Estimates from a network trained on simulations for known or invented materials (not first-principles results).

Calculations on amorphous 59.7ZrO₂·35.6HfO₂·4.7La₂O₃ with ML-r2SCAN+rVV10 (remark: a learned potential made the glass) yield a mass density (ρ) of 6.91 g/cc.

Calculations on amorphous W₆₅Cu₁₉B₈N₈ with ML-r²SCAN (remark: a learned potential made the glass) yield a mass density (ρ) of 15.97 g/cc.